Surrogate-model predictions

Fd-3m ZrW2(111) on Pbcn Mo2C(010) | ML-r2SCAN+rVV10 | separation work: 5.4 J/m²
cubic Cu3Au(100)/body-centered cubic Ra(100) junction | ML-r2SCAN+rVV10 | separation work: 1.6 J/m²
P63/mcm Zr5Si3(10-10) on Pnma CoB(210) | ML-r2SCAN+rVV10 | separation work: 4 J/m²
cubic VN(100)/orthorhombic Sr2In2O5(100) junction | ML-r2SCAN+rVV10 (remark: this method failed a lab check: work of separation) | separation work: 2 J/m²
cubic VN(100)/tetragonal Ti5Si4(001) junction | ML-r2SCAN+rVV10 | separation work: 3 J/m²
cubic ZnTe(100)/cubic TlBr(100) junction | ML-r2SCAN+rVV10 | separation work: 0.3 J/m²
Pnnm PtGe2(010) on P42/mnm GeO2(100) | ML-r2SCAN+rVV10 (remark: this method failed a lab check: work of separation) | separation work: 0.7 J/m²
Sc(0001)/KBr(110) | ML-r2SCAN+rVV10 (remark: this method failed a lab check: a work of adhesion's change between two substrates) | ideal work of separation (W_sep): 0.6 J/m²
orthorhombic MgB7(001)/Nowotny–Juza LiZnP(110) junction | ML-r2SCAN+rVV10 | separation work: 1.5 J/m²
cubic LaCd(110)/orthorhombic Pd3Te2(010) junction | ML-r2SCAN+rVV10 | separation work: 2.4 J/m²
orthorhombic YBO3(100)/cubic SrSe(100) junction | ML-r2SCAN+rVV10 | separation work: 0.9 J/m²
rhombohedral Ba2NF(10-14)/triclinic CaGe2O5(010) junction | ML-r2SCAN+rVV10 | separation work: 0.8 J/m²
TiSi2(111) (Fddd)/orthorhombic CaAg(111) junction | ML-r2SCAN+rVV10 | separation work: 1.8 J/m²
C2/m CuAl(10-1) on R-3m SrUO4(01-12) | ML-r2SCAN+rVV10 (remark: this method failed a lab check: work of separation) | separation work: 1.7 J/m²
δ-TaNi3(010)/cubic InSb(110) junction | ML-r2SCAN+rVV10 (remark: this method failed a lab check: work of separation) | separation work: 2.7 J/m²
W5Si3-type V5Si3(101)/orthorhombic SrSn(010) junction | ML-r2SCAN+rVV10 | separation work: 1.9 J/m²
Fm-3m VN(100) on I4/mmm Gd2BiO2(001) | ML-r2SCAN+rVV10 | separation work: 2.4 J/m²
cubic FeCo(110)/orthorhombic Sr2Ta2O7(010) junction | ML-r2SCAN+rVV10 (remark: this method failed a lab check: work of separation) | separation work: 1.1 J/m²
Nb(110)/NaF(110) | ML-r2SCAN+rVV10 (remark: this method failed a lab check: a work of adhesion's change between two substrates) | ideal work of separation (W_sep): 0.9 J/m²
orthorhombic Sr3Sn2O7(100)/tetragonal Cu2S(101) junction | ML-r2SCAN+rVV10 | separation work: 0.8 J/m²
P4/mmm TiAl(001) on Pmc21 AlInN2(100) [wurtzite (11-20)] | ML-r2SCAN+rVV10 (remark: this method failed a lab check: work of separation) | separation work: 3.7 J/m²
hexagonal SrPd5(11-21)/tetragonal Sn(110) junction | ML-r2SCAN+rVV10 | separation work: 2.8 J/m²
NaCl-type ThP(100)/half-Heusler YPtSb(100) junction | ML-r2SCAN+rVV10 (remark: this method failed a lab check: work of separation) | separation work: 1.5 J/m²
tetragonal Co2B(101)/hexagonal WN(0001) junction | ML-r2SCAN+rVV10 | separation work: 5.9 J/m²
Fm-3m ThN(100) on Pbam Ru5Si3(100) | ML-r2SCAN+rVV10 | separation work: 3.5 J/m²
P42/mnm RuO2(100) on Im-3m V(100) | ML-r2SCAN+rVV10 | separation work: 6.1 J/m²
Pnma Cr3C(010) on C2/m NbAs2(001) | ML-r2SCAN+rVV10 | separation work: 4.8 J/m²
hexagonal MnAs(10-10)/tetragonal CuInSe2(103) junction | ML-r2SCAN+rVV10 (remark: this method failed a lab check: work of separation) | separation work: 1.1 J/m²
cubic BeS(110)/orthorhombic LaYO3(001) junction | ML-r2SCAN+rVV10 | separation work: 1.7 J/m²
B2 NdCd(111)/cubic NaCl(100) junction | ML-r2SCAN+rVV10 (remark: this method failed a lab check: work of separation) | separation work: 0.4 J/m²
α-Co2Si(101)/tetragonal FePd(101) junction | ML-r2SCAN+rVV10 | separation work: 4 J/m²
face-centered cubic Au(111)/inverse perovskite Ti3InN(111) junction | ML-r2SCAN+rVV10 | separation work: 3.6 J/m²